KSbO3 (R-3) by ML-r2SCAN → estimated electronic band gap 3.6 eV
AgTi4C3 (P63/mmc, hexagonal) by ML-r2SCAN → estimated electronic band gap 0.0 eV